Values estimated by a neural network for possibly hypothetical materials (not first-principles results).

When amorphous Ge23Nb22Te48Se7 is calculated with ML-r2SCAN+rVV10 (remark: a learned potential made the glass), the mass density (ρ) is 5.55 g/cm³. We ran ML-r2SCAN+rVV10 on non-crystalline Si0.69Al0.23B0.08O1.39N0.3 (remark: a learned potential made the glass) and found that its mass density (ρ) is 2.48 g/cm³. We ran ML-r2SCAN+rVV10 on amorphous Ge5Te91Se4 (remark: a learned potential made the glass) and found that its mass density (ρ) is 5.64 g/cm³. When amorphous La51Te49 oxide is calculated with ML-r2SCAN+rVV10 (remark: a learned potential made the glass), the mass density (ρ) is 5.73 g/cm³. We ran ML-r2SCAN+rVV10 on amorphous Sb44Se29Te27 (remark: a learned potential made the glass) and found that its mass density (ρ) is 5.59 g/cm³. We ran ML-r2SCAN+rVV10 on non-crystalline Si0.49Al0.26Y0.25O1.04N0.47 (remark: a learned potential made the glass) and found that its mass density (ρ) is 3.54 g/cm³. When non-crystalline HfO2–ZrO2–MgO (78 mol% HfO2, 14 mol% ZrO2, 8 mol% MgO) is calculated with ML-r2SCAN+rVV10 (remark: a learned potential made the glass), the mass density (ρ) is 8.63 g/cm³. When non-crystalline Ta27Ge42Sb22Se9 (at.%) is calculated with ML-r2SCAN+rVV10 (remark: a learned potential made the glass), the mass density (ρ) is 8.24 g/cm³. When non-crystalline As10Se57O33 (at.%) is calculated with ML-r2SCAN+rVV10 (remark: a learned potential made the glass), the mass density (ρ) is 4.09 g/cm³. We ran ML-r2SCAN+rVV10 on non-crystalline HfO2–B2O3–La2O3 (82.4 mol% HfO2, 9.4 mol% B2O3, 8.2 mol% La2O3) (remark: a learned potential made the glass) and found that its mass density (ρ) is 8.09 g/cm³. When non-crystalline Ta2O5–Sc2O3 (51 mol% Ta2O5, 49 mol% Sc2O3) is calculated with ML-r2SCAN+rVV10 (remark: a learned potential made the glass), the mass density (ρ) is 6.40 g/cm³. When non-crystalline Al0.64Si0.36O0.58N0.73 is calculated with ML-r2SCAN+rVV10 (remark: a learned potential made the glass), the mass density (ρ) is 3.04 g/cm³. When amorphous Hf38Zr32Y16Al14 oxide is calculated with ML-r2SCAN+rVV10 (remark: a learned potential made the glass), the mass density (ρ) is 6.79 g/cm³. When a-Sc71Si9P20 (at.%) is calculated with ML-r²SCAN (remark: a learned potential made the glass), the mass density (ρ) is 3.24 g/cm³. We ran ML-r2SCAN+rVV10 on non-crystalline Ge5Te23Se72 (at.%) (remark: a learned potential made the glass) and found that its mass density (ρ) is 4.65 g/cm³. We ran ML-r2SCAN+rVV10 on non-crystalline CaO–ZrO2–Al2O3 (77.1 mol% CaO, 18.8 mol% ZrO2, 4.2 mol% Al2O3) (remark: a learned potential made the glass) and found that its mass density (ρ) is 3.41 g/cm³. When non-crystalline Co46Ti6N48 (at.%) is calculated with ML-r²SCAN (remark: a learned potential made the glass), the mass density (ρ) is 6.00 g/cm³. When amorphous Zr47Nb41B12 is calculated with ML-r²SCAN (remark: a learned potential made the glass), the mass density (ρ) is 7.09 g/cm³. We ran ML-r²SCAN on a-Fe71Nb10P19 (at.%) (remark: a learned potential made the glass) and found that its mass density (ρ) is 7.31 g/cm³. When non-crystalline PbO–TiO2–SiO2–Bi2O3 (45.4 mol% PbO, 25.9 mol% TiO2, 20.5 mol% SiO2, 8.1 mol% Bi2O3) is calculated with ML-r2SCAN+rVV10 (remark: a learned potential made the glass), the mass density (ρ) is 6.53 g/cm³. When non-crystalline Bi2O3-B2O3 (molar ratio 85:15) is calculated with ML-r2SCAN+rVV10 (remark: a learned potential made the glass), the mass density (ρ) is 7.97 g/cm³. When non-crystalline BO0.66N0.56 is calculated with ML-r2SCAN+rVV10 (remark: a learned potential made the glass), the mass density (ρ) is 2.07 g/cm³. When non-crystalline Ge6Si12Sb58Te24 (at.%) is calculated with ML-r2SCAN+rVV10 (remark: a learned potential made the glass), the mass density (ρ) is 5.58 g/cm³. When non-crystalline Nb2O5–BaO (37 mol% Nb2O5, 63 mol% BaO) is calculated with ML-r2SCAN+rVV10 (remark: a learned potential made the glass), the mass density (ρ) is 4.90 g/cm³.